Properties predicted by machine learning (not first-principles results)

* monoclinic CaYPd3Pt3 in C2/m: ML-r2SCAN estimated band gap 0.00 eV
* tetragonal Na2CdSnS4 in I-42m: ML-r²SCAN+rVV10 mean lattice thermal conductivity with one isotope of each element at 300 K by the Boltzmann equation in r2SCAN 1.53 W/(m K)
* trigonal Y2PdAu3In2 in P3m1: ML-r2SCAN shear modulus 36.3 GPa
* cubic metallic silver in Fm-3m, dilute Cu impurity: ML-r2SCAN heat of solution from its element 0.42 eV
* tetragonal V3SiB6O12NI in I-4c2, (001)-oriented surface: ML-r2SCAN surface energy 0.65 J/m2
* cubic ordered Mg0.75Hg0.25S in P-43m, Fe substituting for Mg (FeMg): ML-r²SCAN with HSE06 band edges (remark: further charges may be stable) transition level above valence band (+1/0) 1.53 eV
* tetragonal InLaSe4 in P4/nbm: ML-r²SCAN+rVV10 mean lattice thermal conductivity with one isotope of each element at 300 K by the Boltzmann equation in r2SCAN 1.61 W/(m K)
* tetragonal RbBaYWO6 in P4/nmm, (111)-oriented surface: ML-r2SCAN surface energy 1.11 J/m2
* 64ZnO-24SiO2-12TiO2 glass (mol%): ML-r²SCAN+rVV10 (remark: a learned potential made the glass) Young's modulus 88 GPa
* tetragonal titanium diantimonide (101) on top of cubic gold(110), lattice match 2: ML-r²SCAN+rVV10 (remark: this method failed a lab check) work of separation 2.00 J/m²
* monoclinic Na6LiTi18Ru2O42 in C2/m: ML-PBEsol+U electronic permittivity 5.67
* aluminum(111)/single-layer bismuth oxybromide junction: ML-r²SCAN+rVV10 unrelaxed work of separation 0.29 J/m²